Machine-learning estimates, not calculations

Compound, Symmetry, Case, Method, Result
4H-SiC, P63mc, "vanadium (V, which isn't a vacancy) on Si's site next to vanadium (V, which isn't a vacancy) on Si's site", ML-HSE06, pairing energy (isolated defects minus complex) for (vanadium_{Si}–vanadium_{Si})^{+} from vanadium_{Si}^{0} + vanadium_{Si}^{+} 0.33 eV
m-ZrO2, -, nearest-neighbor Si_{Zr}–H_{i} pair, ML-predicted HSE06, pairing energy (isolated defects minus complex) for Fermi level at the host's own trapped hole's level 0.12 eV
zinc-blende GaP, F-43m, S on P's site next to interstitial Co, ML-HSE06, pairing energy (isolated defects minus complex) for Fermi energy at the valence band edge -0.43 eV
romarchite (SnO), -, nearest-neighbor In_{Sn}–Y_{Sn} pair, estimated HSE06, pairing energy (isolated defects minus complex) for (In_{Sn}–Y_{Sn})^{0} from In_{Sn}^{-} + Y_{Sn}^{+} 0.24 eV